Learned estimates of DFT results for materials that may not exist (not first-principles results):

We ran ML-r²SCAN on Zr9Bi3MoCN6 [P63/mmc, #194] and found that its incompressibility is 160 GPa. We ran ML-r2SCAN+D4 on CeNbTe4 [P21/m, #11] and found that its incompressibility is 29.3 GPa. When SrCoS2 [P-1, #2] is calculated with ML-r²SCAN, the incompressibility is 50.4 GPa. We ran ML-r²SCAN on Ca2PdPt3Si4 [P-4m2, #115] and found that its incompressibility is 135 GPa. When Mg4ZrTi3Al4Ga12P24 [P-1, #2] is calculated with ML-r²SCAN, the incompressibility is 84 GPa. When TeVTc2 [Fm-3m] is calculated with ML-r²SCAN, the incompressibility is 222 GPa. When Sr2Pd6SnAs [R-3m] is calculated with ML-r²SCAN, the incompressibility is 91 GPa. When Sr9La6Ge25 [C2] is calculated with ML-r²SCAN, the incompressibility is 54 GPa. When Ba8PdBi5 [I-4, #82] is calculated with ML-r2SCAN+rVV10, the incompressibility is 27.5 GPa. When Be7AlGa7N8O8F46 [P2] is calculated with ML-r2SCAN+rVV10, the incompressibility is 42.9 GPa. When VBi2 [P6222] is calculated with ML-r²SCAN, the incompressibility is 61 GPa. When Sr2SbNbO6 [C2/m] is calculated with ML-r²SCAN, the incompressibility is 138 GPa. We ran ML-PBEsol on CaPdPt4 [C2/c, #15] and found that its incompressibility is 185 GPa. We ran ML-r²SCAN on NbO(AsO4) [Pna21] and found that its incompressibility is 60 GPa. When Sn2Pt3O10 [P4212, #90] is calculated with ML-r²SCAN, the incompressibility is 170 GPa. When Re4MnC3 [P-6m2, #187] is calculated with ML-r²SCAN, the incompressibility is 341 GPa.